| Formula | Symmetry | System | Method | Remark | Result |
|---|---|---|---|---|---|
| CoK₆F₈ (110) | Fm-3m, No. 225 | - | ML-r²SCAN | - | specific surface energy 0.34 J m-2 |
| Co₆Zn₅Mn₃ | P-3m1, No. 164 | - | ML-r²SCAN | - | estimated electronic band gap 0.00 eV |
| Cs2KUP6S13 | P-1 | - | ML-r²SCAN | - | r2SCAN electronic dielectric constant 4.56 |
| PbNbCaBaO₆ | C2, No. 5 | - | ML-r²SCAN+U | - | hole eff. mass 1.93 mₑ |
| ScSi contact to α-Ga₂O₃(0001) | - | - | ML-r²SCAN with HSE06 band edges | this method failed a lab check | barrier height Φ_Bn -0.01 eV |
| BeSn3RuF4 | P-43m | - | ML-r²SCAN+rVV10 and HSE06 | - | electronic dielectric constant 6.58 |
| AlBiHgGeAs₄ | P222, No. 16 | - | ML-r²SCAN | - | shear elastic modulus 28.4 GPa |
| 1L-MoTe₂ contacted by NiTe₂ | - | - | ML-r²SCAN+rVV10 with HSE06 band edges | this method failed a lab check | barrier height Φ_Bn 0.74 eV |
| amorphous Al77Hf23 oxynitride with 28% N | - | - | ML-r²SCAN+rVV10 | a learned potential made the glass | mass density (ρ) 5.07 g/cm³ |
| cubic BaZrO₃(100)/cubic InSb(111)A | - | - | ML-r²SCAN+rVV10 | this method failed a lab check | interfacial work of separation 0.74 J m-2 |
| IrMgLa | P-62m, No. 189 | - | ML-r²SCAN | - | electrical resistivity at 300 K 60 micro-ohm cm |
| HfB₂ contact to CdSe(0001) | - | - | ML-r²SCAN | - | interface energy E_int 0.78 J m-2 |
| Hf–Al–O–N glass (27.5 at.% Hf, 10.2 at.% Al, 46.8 at.% O and 15.6 at.% N) | - | - | ML-r²SCAN with HSE06's shift | a learned potential made the glass; this method failed a lab check | estimated optical band gap (Tauc) 3.95 eV |
| YC (101) | Pnma, No. 62 | - | ML-r²SCAN | - | specific surface energy 1.34 J m-2 |
| Sr₉Si₂SnAs₁₀ | Pnma, No. 62 | - | ML-HSE06+D3 | - | estimated electronic band gap 1.28 eV |
| KBiS₂O₈ | C2/m, No. 12 | - | ML-r²SCAN | - | hole eff. mass 4.6 mₑ |
| Si–Hf–Al–O glass (13.3 at.% Si, 11.2 at.% Hf, 10.5 at.% Al and 64.9 at.% O) | - | - | ML-r²SCAN+rVV10 | a learned potential made the glass | formation energy E_f -3.25 eV atom⁻¹ |
| Pd₂Ag (100) | I4/mmm, No. 139 | - | ML-r²SCAN | - | specific surface energy 1.49 J m-2 |
| C₂₆H₂₇NO₄ | P1, No. 1 | - | ML-r²SCAN+rVV10 | - | estimated electronic band gap 3.26 eV |
| WZn₂O₄ | C2/c, No. 15 | Ni dopant on a W site, in the growth limit that most favours this defect | ML-r²SCAN with HSE06 band edges | further charges may be stable | energy of defect formation with the Fermi level at the gap centre 2.30 eV |
| Al₂Ba₂Si₃ | C2/m, No. 12 | - | ML-r²SCAN | - | plasma frequency 2.18 eV |
| Fe₃Si contact to SiGe(110) | - | - | ML-r²SCAN with HSE06 band edges | this method failed a lab check | barrier height Φ_Bn 0.59 eV |
| BeS₂C₂N₂ | P-4m2, No. 115 | - | ML-r²SCAN+rVV10 | - | hole eff. mass 1.21 mₑ |
| Sr₀.₅Ca₀.₅HfO₃/CaZrO₃ heterostructure on NaNbO₃(001) | - | - | an ML model of a dielectric-dependent hybrid with spin–orbit coupling | this method failed a lab check | valence band offset of Sr₀.₅Ca₀.₅HfO₃ with respect to CaZrO₃ -0.01 eV |
| Ir₁₃Ti₈Ge₇ | Cm, No. 8 | neutral Ti monovacancy, Ti-rich limit | ML-r²SCAN | - | ΔE_f 1.24 eV |
| Ge₁₅H₁₇As₅S₂ | P-1, No. 2 | - | ML-r²SCAN+rVV10 | - | hole eff. mass 1.59 mₑ |
| Na in the Al matrix (T = 900 K) | - | - | ML-r²SCAN | - | free energy of solute segregation to grain boundaries -0.76 eV |
| Fm-3m Na2S(111) on Im-3 IrP3(110) | - | - | ML-r²SCAN+rVV10 with HSE06 band edges | - | valence band offset of Na₂S with respect to IrP₃ -2.77 eV |
| W₃La | P3₁12, No. 151 | - | ML-r²SCAN+rVV10 | - | shear elastic modulus 50 GPa |
| Pd₁₅SrTe₈Se₈ | C2, No. 5 | - | ML-HSEsol | - | estimated electronic band gap 0.00 eV |
| BaF₂(111) (fluorite type) with a CuZn(110) overlayer | - | - | ML-r²SCAN+rVV10 with HSE06 band edges | - | barrier height Φ_Bn 3.46 eV |
| In₀.₁₈₇₅Ga₀.₈₁₂₅Sb/GaAs₀.₃₇₅P₀.₆₂₅ heterostructure on GaAs₀.₅P₀.₅(001) | - | - | ML-HSE06 with spin–orbit coupling | this method failed a lab check | valence band offset of In₀.₁₈₇₅Ga₀.₈₁₂₅Sb with respect to GaAs₀.₃₇₅P₀.₆₂₅ 1.59 eV |